According to ML-HSE06 hybrid DFT, non-crystalline Si0.71Al0.25La0.04O0.93N0.62 (remark: a learned potential made the glass) has a predicted band gap Eg including band-tail states of 4.4 eV.
According to ML-HSE06 hybrid DFT, amorphous Ge46Sr28Mg26 oxide (remark: a learned potential made the glass) has a predicted band gap Eg including band-tail states of 4.7 eV.
According to ML-HSE06 hybrid DFT, non-crystalline S39Si37Ge14Te10 (remark: a learned potential made the glass) has a predicted Eg excluding tail states of 2.2 eV.
At the ML-r2SCAN+D3 level, non-crystalline Ga60As32Si8 (remark: a learned potential made the glass) shows a predicted Eg excluding tail states of 1.7 eV.
At the ML-HSE06 hybrid DFT level, amorphous Si53Mg38Sc9 oxynitride with 27% N (remark: a learned potential made the glass) shows a predicted band gap Eg including band-tail states of 4.3 eV.
According to ML-r2SCAN meta-GGA, amorphous As87Al13 oxynitride with 7% N (remark: a learned potential made the glass) has a predicted band gap Eg including band-tail states of 3.0 eV.
According to ML-r2SCAN+D3, non-crystalline Te55As38Sb7 (remark: a learned potential made the glass) has a predicted Eg excluding tail states of 1.0 eV.
At the ML-r2SCAN meta-GGA level, non-crystalline Si0.5Sr0.39Ti0.11O1.04N0.38 (remark: a learned potential made the glass) shows a predicted band gap Eg including band-tail states of 2.5 eV.
According to ML-r2SCAN meta-GGA, non-crystalline SiO2-Al2O3-SrO (molar ratio 87.1:7.5:5.4) (remark: a learned potential made the glass) has a predicted band gap Eg including band-tail states of 4.8 eV.
According to ML-r2SCAN meta-GGA, amorphous Si55Y23Sr22 oxynitride with 12% N (remark: a learned potential made the glass) has a predicted band gap Eg including band-tail states of 3.8 eV.
According to ML-HSE06 hybrid DFT, amorphous Y55Si38La7 oxide (remark: a learned potential made the glass) has a predicted band gap Eg including band-tail states of 5.6 eV.
According to ML-r2SCAN meta-GGA, non-crystalline SiO2-Ta2O5-Y2O3-TiO2 (molar ratio 62.4:22.3:5.1:10.2) (remark: a learned potential made the glass) has a predicted band gap Eg including band-tail states of 3.6 eV.
At the ML-r2SCAN meta-GGA level, non-crystalline Si0.54Y0.46O1.59N0.12 (remark: a learned potential made the glass) shows a predicted band gap Eg including band-tail states of 4.1 eV.
According to ML-r2SCAN+D3, non-crystalline Se74Ge26 (remark: a learned potential made the glass) has a predicted Eg excluding tail states of 1.8 eV.
At the ML-HSE06 hybrid DFT level, amorphous Te22Se78 (remark: a learned potential made the glass) shows a predicted Eg excluding tail states of 1.7 eV.
At the ML-HSE06 hybrid DFT level, non-crystalline Se42Te33Ge25 (remark: a learned potential made the glass) shows a predicted Eg excluding tail states of 1.8 eV.
At the ML-HSE06 hybrid DFT level, non-crystalline Al2O3-SiO2-Y2O3 (molar ratio 36.4:45:18.6) (remark: a learned potential made the glass) shows a predicted band gap Eg including band-tail states of 5.6 eV.
According to ML-r2SCAN+D3, non-crystalline Ge54Se46 (remark: a learned potential made the glass) has a predicted Eg excluding tail states of 1.4 eV.
According to ML-r2SCAN+D3, amorphous As18Si19Se42Te21 (remark: a learned potential made the glass) has a predicted Eg excluding tail states of 1.6 eV.
According to ML-HSE06 hybrid DFT, amorphous Si96Mg4 oxide (remark: a learned potential made the glass) has a predicted band gap Eg including band-tail states of 6.1 eV.
According to ML-r2SCAN meta-GGA, amorphous Si74Sc26 oxynitride with 30% N (remark: a learned potential made the glass) has a predicted band gap Eg including band-tail states of 3.2 eV.
According to ML-r2SCAN meta-GGA, non-crystalline Si0.83Sr0.17O1.38N0.3 (remark: a learned potential made the glass) has a predicted band gap Eg including band-tail states of 3.6 eV.
At the ML-HSE06 hybrid DFT level, amorphous Sb61Al35Ta4 oxide (remark: a learned potential made the glass) shows a predicted band gap Eg including band-tail states of 3.8 eV.
According to ML-r2SCAN meta-GGA, non-crystalline Al2O3-SiO2-Sc2O3 (molar ratio 30.3:59.2:10.6) (remark: a learned potential made the glass) has a predicted band gap Eg including band-tail states of 4.3 eV.